Estimates for ideal, clean interfaces

## hexagonal NbB₂ (101̄1) deposited on orthorhombic Ti₃B₄ (001)
surrogate r²SCAN+rVV10 results
work of separation: 3.74 J/m²

## cubic RhSi (110) deposited on cubic MgSe₂ (110)
surrogate r²SCAN+rVV10 results
remark: this method failed a lab check: work of separation
work of separation: 1.35 J/m²

## TiSi₂ (001) (Fddd) deposited on orthorhombic SrCaSi (001)
surrogate r²SCAN+rVV10 results
remark: this method failed a lab check: work of separation
work of separation: 1.61 J/m²

## anatase-type TiO₂ (101) with a Ti (0001) overlayer
surrogate r²SCAN+rVV10 results
remark: this method failed a lab check: a work of adhesion's change between two substrates
work of separation: 3.26 J/m²

## cubic PrPt₂ (100) deposited on cubic RbBr (100)
surrogate r²SCAN+rVV10 results
remark: this method failed a lab check: work of separation
work of separation: 0.54 J/m²

## orthorhombic SrRuO₃ (010) deposited on cubic RbBr (100)
surrogate r²SCAN+rVV10 results
remark: this method failed a lab check: work of separation
work of separation: 0.53 J/m²

## hexagonal TaB₂ (101̄2) deposited on cubic ThNiSn (110)
surrogate r²SCAN+rVV10 results
remark: this method failed a lab check: work of separation
work of separation: 3.34 J/m²

## Cmcm Pd3Te2(010) on Fm-3m Al(110)
surrogate r²SCAN+rVV10 results
work of separation: 2.74 J/m²

## Pnma PdSi(101) on P4/mmm Ca3BN3(110)
surrogate r²SCAN+rVV10 results
remark: this method failed a lab check: work of separation
work of separation: 1.47 J/m²

## P213 OsSi(100) on P3221 CaIr2P2(10-10)
surrogate r²SCAN+rVV10 results
work of separation: 2.83 J/m²

## TiB (101) with a Hf (0001) overlayer
surrogate r²SCAN+rVV10 results
remark: this method has passed no lab check, and failed one on pairs that react
work of separation: 4.84 J/m²

## orthorhombic RuP₂ (010) deposited on tetragonal AgGaSe₂ (103)
surrogate r²SCAN+rVV10 results
work of separation: 1.23 J/m²

## trigonal CaMg₂As₂ (0001) deposited on cubic PbSe (111)
surrogate r²SCAN+rVV10 results
work of separation: 0.78 J/m²

## cubic NdZn (111) deposited on monoclinic TaAs₂ (201̄)
surrogate r²SCAN+rVV10 results
work of separation: 2.5 J/m²

## cubic Co₂FeAl (111) deposited on orthorhombic PtSi (100)
surrogate r²SCAN+rVV10 results
work of separation: 4.47 J/m²

## cubic LaRu₂ (111) deposited on orthorhombic Mo₂C (010)
surrogate r²SCAN+rVV10 results
work of separation: 3.8 J/m²

## tetragonal PdHg (101) deposited on tetragonal CsN₃ (110)
surrogate r²SCAN+rVV10 results
remark: this method failed a lab check: work of separation
work of separation: 0.2 J/m²

## tetragonal Pt₂Si (100) deposited on rhombohedral CdCl₂ (0001)
surrogate r²SCAN+rVV10 results
remark: this method failed a lab check: work of separation
work of separation: 0.32 J/m²

## I4/mcm Mo2B(101) on P3221 SiO2(10-10)
surrogate r²SCAN+rVV10 results
remark: this method failed a lab check: work of separation
work of separation: 2.93 J/m²

## cubic RhSi (111) deposited on hexagonal Cr₂AlC (0001)
surrogate r²SCAN+rVV10 results
work of separation: 4.49 J/m²

## NiSi (210) with an Al (001) overlayer
surrogate r²SCAN+rVV10 results
remark: this method has passed no lab check, and failed one on pairs that react
work of separation: 2.63 J/m²

## Pd-terminated PdCoO₂ (0001) with a Pd (111) overlayer
surrogate r²SCAN+rVV10 results
remark: this method has passed no lab check, and failed one on pairs that react
work of separation: 4.03 J/m²

## tetragonal Pt₃Ge (101) deposited on rhombohedral Ti₅Al₂C₃ (0001)
surrogate r²SCAN+rVV10 results
work of separation: 5.14 J/m²

## tetragonal TiAlN₂ (110) [rock salt (100)] deposited on cubic Ir₃Ge₇ (110)
surrogate r²SCAN+rVV10 results
work of separation: 1.6 J/m²